This document contains no calculations or measurements, only machine-learned estimates of what each named method would give. Some random noise has been added.

For the NiAl(110)/α-MoB-type WB(110) interface with 2.7 N atoms per square nanometre (remark: this method has passed no lab check, and failed one on pairs that react), we find the surrogate r2SCAN+rVV10 relaxed work of separation (cost per unit area of detaching the film, with the impurity on the more favourable face) to be about 2.71 J m-2.
Within the surrogate r2SCAN approximation, the relaxed work of separation for the Cr(110)/rock salt-type NbN(110) stack with a sheet density of 1.0e15 F atoms per cm² between the layers (remark: not checked against measurements) takes the value about 1.1 J m-2.
Based on surrogate r2SCAN, the interfacial work of separation for the Pb(001)/Sn-terminated 211 MAX-type Zr2SnC(0001) junction incorporating F at a dose of 5.1e14 cm^-2 (remark: not checked against measurements) is estimated at 0.7 J m-2.
Method: surrogate r2SCAN+rVV10; property: relaxed work of separation (impurity left on the energetically preferred surface); structure: Be(0001) deposited over Cr impurities at 1.2e15 cm⁻² on rutile-type MgF2(101) (remark: this method failed a lab check: a work of adhesion's change between two substrates); value: 0.69 J m-2.
The relaxed work of separation that surrogate r2SCAN+rVV10 assigns to the interface between Pt(111) and SiO2(001) (α-cristobalite type) containing C at an areal density of 3.5 nm^-2 (remark: this method failed a lab check: a work of adhesion's change between two substrates) is 2.10 J m-2.
If you need the relaxed separation work (lower of the values for leaving the impurity on the film or on the substrate) for the CuAu(101)/molybdenum disilicide-type WSi2(101) interface with an amount of O equivalent to 0.44 ML (remark: this method has passed no lab check, and failed one on pairs that react), surrogate r2SCAN+rVV10 gives 1.7 J m-2.
Result for HfO2(210) (polar orthorhombic hafnia type) coated with Pd(111), with an amount of B equivalent to 3/4 ML at the boundary (remark: this method failed a lab check: a work of adhesion's change between two substrates), surrogate r2SCAN+rVV10 level, relaxed adhesion energy (work per area to split the interface, minimized over which surface keeps the impurity): about 1.6 J m-2.
